1. Pb(110)/1L-TiS3 contact: ML-r2SCAN+rVV10 work of separation without relaxation 0.50 J m-2
2. Rh(111)/1L-GeSe contact: ML-r2SCAN+rVV10 work of separation without relaxation 2.42 J m-2
3. monolayer MoSSe (Se side down) on Ir(111): ML-r2SCAN+rVV10 work of separation without relaxation 1.17 J m-2
4. Mg(10-10)/1L-α-In2Se3 (octahedral In down) contact: ML-r2SCAN+rVV10 work of separation without relaxation 2.40 J m-2
5. Ru(10-11)/1L-α-In2Se3 (octahedral In down) contact: ML-r2SCAN+rVV10 work of separation without relaxation 3.69 J m-2
6. monolayer WSSe (S side down) on NiSi2(111): ML-r2SCAN+rVV10 work of separation without relaxation 0.35 J m-2
7. IrO2(110)/1L-HfSe2 contact: ML-r2SCAN+rVV10 work of separation without relaxation 0.39 J m-2
8. As(01-12)/1L-PtSe2 contact: ML-r2SCAN+rVV10 work of separation without relaxation 0.37 J m-2
9. Mg(0001)/1L-Sb2Te3 contact: ML-r2SCAN+rVV10 work of separation without relaxation 0.75 J m-2
10. CoSi2(110)/1L-ZrS2 contact: ML-r2SCAN+rVV10 work of separation without relaxation 0.78 J m-2
11. monolayer ZrS3 on 1T-TaSe2: ML-r2SCAN+rVV10 work of separation without relaxation 0.28 J m-2
12. monolayer PtSe2 on Cd(10-10): ML-r2SCAN+rVV10 work of separation without relaxation 0.50 J m-2
13. Ti2CCl2/1L-ZrNCl contact: ML-r2SCAN+rVV10 work of separation without relaxation 0.23 J m-2
14. NiAl(110)/1L-WSi2N4 contact: ML-r2SCAN+rVV10 work of separation without relaxation 0.34 J m-2
15. Td-MoTe2/1L-phosphorene contact: ML-r2SCAN+rVV10 work of separation without relaxation 0.30 J m-2
16. Os(0001)/1L-GeS contact: ML-r2SCAN+rVV10 work of separation without relaxation 2.40 J m-2
17. monolayer InSe on NiSi2(111): ML-r2SCAN+rVV10 work of separation without relaxation 0.30 J m-2
18. Y(10-10)/1L-GaS contact: ML-r2SCAN+rVV10 work of separation without relaxation 6.24 J m-2
19. Ti3C2Cl2/1L-α-In2Se3 (octahedral In down) contact: ML-r2SCAN+rVV10 work of separation without relaxation 0.25 J m-2
20. Nb2CS2/1L-PtS2 contact: ML-r2SCAN+rVV10 work of separation without relaxation 0.29 J m-2
21. In(101)/1L-MoS2 contact: ML-r2SCAN+rVV10 work of separation without relaxation 0.46 J m-2
22. Pd(111)/1L-PtTe2 contact: ML-r2SCAN+rVV10 work of separation without relaxation 1.93 J m-2
23. Al(100)/1L-BiOBr contact: ML-r2SCAN+rVV10 work of separation without relaxation 0.26 J m-2
24. monolayer MoTe2 on TaSe2: ML-r2SCAN+rVV10 work of separation without relaxation 0.34 J m-2
25. TiN(100)/1L-ZrSe2 contact: ML-r2SCAN+rVV10 work of separation without relaxation 1.00 J m-2
26. Ru(0001)/1L-MoSi2N4 contact: ML-r2SCAN+rVV10 work of separation without relaxation 0.50 J m-2
27. Tl(0001)/1L-PtSe2 contact: ML-r2SCAN+rVV10 work of separation without relaxation 0.59 J m-2
28. W(100)/1L-SnS contact: ML-r2SCAN+rVV10 work of separation without relaxation 4.72 J m-2
29. Td-MoTe2/1L-MoSe2 contact: ML-r2SCAN+rVV10 work of separation without relaxation 0.27 J m-2
30. HfSiS/1L-TiS3 contact: ML-r2SCAN+rVV10 work of separation without relaxation 0.33 J m-2
31. Ag(110)/1L-BiOI contact: ML-r2SCAN+rVV10 work of separation without relaxation 0.52 J m-2
32. HfTe2/1L-MoSSe (S side down) contact: ML-r2SCAN+rVV10 work of separation without relaxation 0.26 J m-2